Estimates from a network trained on simulations for possibly hypothetical materials

We ran ML-r²SCAN+rVV10 on a film of TaIr₃(100) (Pm3̄m) on BiVO₄(010) (C2/c) (remark: this method failed a lab check) and found that its ideal work of separation (W_sep) is 2.77 J/m^2.

We ran ML-r²SCAN on In₄Te₂As₂O₉ (P1̄) and found that its bulk modulus is 41.6 GPa.

When a-Zr₂₈Ge₁₀Te₆₂ is calculated with ML-r²SCAN+rVV10 (remark: a learned potential made the glass), the formation energy relative to the pure elements is -0.48 eV per atom.

We ran ML-r²SCAN on a neutral vacancy on the sulfur sublattice in Ca₁₅PoS₁₄ (Immm) (S-rich) and found that its energy of formation is 5.34 eV.

We ran ML-r²SCAN+rVV10 with HSE06 band edges on Pt3Sn(111) on HfO2(100) (polar orthorhombic hafnia structure) and found that its φBn is 2.35 eV.

When amorphous Si25Hf55Se20 is calculated with ML-r²SCAN with HSE06's shift (remark: a learned potential made the glass; this method failed a lab check), the predicted Tauc gap energy ET is 2.74 eV.

When La₂Pd₂O₅ (P4₂/m) is calculated with ML-r²SCAN, the effective mass of a hole (m*h) is 4.8 m_e.

We ran ML-r²SCAN+U+rVV10 on NaMn₄Cl₉ (Cm) (remark: without LO-TO splitting) and found that its highest-frequency Γ mode without LO–TO splitting is 280 cm^-1.

When a film of MoTe₂(0001) (P6₃/mmc) on Co₂AlSi₂(011̄1) (P3̄m1) is calculated with ML-r²SCAN+rVV10 (remark: this method failed a lab check), the ideal work of separation (W_sep) is 0.70 J/m^2.

We ran ML-r²SCAN on V₇Au (I4/mmm) and found that its bare plasma frequency ωpl is 3.56 eV.

When a film of MnB on Si(111) is calculated with ML-r²SCAN with HSE06 band edges (remark: this method failed a lab check), the φBn is 0.50 eV.

We ran ML-r²SCAN on KScTiO₄ (I4̄) and found that its rigidity modulus is 14.1 GPa.

When Ba₃Zn₂O₅ (010) (Ccce) is calculated with ML-r²SCAN+rVV10, the surface energy γ is 0.67 J/m^2.

We ran ML-r²SCAN+rVV10 with HSE06 band edges on BiVO₄(010) (C2/c) covered by SrPd₂(110) (Fd3̄m), coincidence cell 3 (remark: this method failed a lab check) and found that its φBn is 0.31 eV.

When a film of SrS(100) (Fm3̄m) on SiO₂(101) (I4̄2d) is calculated with ML-r²SCAN+rVV10 (remark: this method failed a lab check), the ideal work of separation (W_sep) is 1.52 J/m^2.

We ran ML-r²SCAN on Sr₆CoIrZn₂ (I4/mmm) and found that its bare plasma frequency ωpl is 2.05 eV.

When F-43m SiC(110) on C2/c Nb2O5(100) is calculated with ML-r²SCAN+rVV10 with HSE06 band edges, the band offset VBM(SiC) − VBM(Nb₂O₅) is 2.00 eV.

When fluorine on the lithium site in RbLi₂AsS₄ (I4̄2m) is calculated with ML-HSE (remark: further charges may be stable), the (+/0) thermodynamic transition level above the valence band edge is 0.69 eV.

When a crystalline MoTiN₂/a-HfO₂ gate stack is calculated with ML-r²SCAN (remark: a learned potential made the glass), the unrelaxed work of adhesion is 1.99 J/m^2.

When MgNi₂RhC (P4/mmm) is calculated with ML-r²SCAN (remark: without LO-TO splitting), the highest-frequency Γ mode without LO–TO splitting is 645 cm^-1.

When Hf₂Sc₂C₃ (C2/c) is calculated with ML-r²SCAN, the resistivity ρ at 300 K is 29.2 micro-ohm cm.

We ran ML-r²SCAN on Ba₂Mn₄Zn₃Ni₂₇ (Cmm2) and found that its bare plasma frequency ωpl is 2.82 eV.

When amorphous Ge27Si6Se67 is calculated with an ML model of a learned potential, the volumetric mass density is 3.76 g cm⁻³.

When Mg2Zn2As3 (C2/m) is calculated with ML-r²SCAN, the predicted band gap is 0.33 eV.